ML estimates (not calculations):

tetragonal N1 Sc2 Sr4 [I4₁/amd], Sc–Sr exchange defect, charge: 0 by ML-r2SCAN => ΔE for site exchange of a nearby atom pair 1.18 eV
rhombohedral N24 Ta7 Zr9 [R3], Zr–Ta exchange defect, charge: 0 by ML-r2SCAN => ΔE for site exchange of a nearby atom pair -0.25 eV